Surrogate-model predictions

Q: What does ML-r2SCAN+rVV10 give for silver(110) [Fm-3m] on top of RuIn3(101) [P42/mnm] (remark: this method failed a lab check: work of separation)?
A: The work of separation W_sep is 2.08 J/m^2.

Q: What does ML-r2SCAN+rVV10 give for Fm-3m Co2MnGa(110) on P-4m2 HgCdTe2(100) [zincblende (110)] (remark: this method failed a lab check: work of separation)?
A: The work of separation W_sep is 1.48 J/m^2.

Task: estimate the ML-r2SCAN+rVV10 result for I41/amd Sn(100) on P4/mmm CuAu(110).
Answer: work of separation W_sep 1.85 J/m^2

Q: What does ML-r2SCAN+rVV10 give for praseodymium oxytelluride (103) [I4/mmm] on top of tin selenide (100) [Pnma]?
A: The work of separation W_sep is 0.55 J/m^2.

Task: estimate the ML-r2SCAN+rVV10 result for hafnium diboride (10-11) [P6/mmm] on top of hafnium oxide (110) [Fm-3m] (remark: this method failed a lab check: work of separation).
Answer: work of separation W_sep 2.03 J/m^2

Task: estimate the ML-r2SCAN+rVV10 result for MgAg(110) [Pm-3m] on top of lanthanum lutetium oxide (100) [Pnma] (remark: this method failed a lab check: work of separation).
Answer: work of separation W_sep 1.38 J/m^2

Task: estimate the ML-r2SCAN+rVV10 result for Ti4O5(100) [I4/m] on top of tantalum diboride (10-12) [P6/mmm].
Answer: work of separation W_sep 3.4 J/m^2

Q: What does ML-r2SCAN+rVV10 give for PtIn2(110) [Fm-3m] on top of titanium disilicide (010) [Cmcm]?
A: The work of separation W_sep is 2.48 J/m^2.